Values estimated by a neural network for known or invented materials (not calculations):

BaZnCrF7 (P21/c) | ML-r2SCAN+U shifted to the HSE06 gap | birefringence at long wavelengths 0.0133